## Hf2Pd2InSb (space group I-42d), at 300 K
ML-r²SCAN results
isochoric heat capacity: 1.89 MJ/(m³ K)

## LiCaSb (space group P4/nmm)
ML-r2SCAN+rVV10 shifted to the HSE06 gap results
refractive index at 589 nm (along c): 3.72

## Ta$_{5}$S$_{8}$ (space group No. 12)
ML-r2SCAN+rVV10 results
rms Fermi velocity: 2.80 ×10⁵ m/s

## TlNb$_{4}$La$_{3}$O$_{16}$ (space group No. 1)
ML-r2SCAN+rVV10 results
Young's modulus: 127 GPa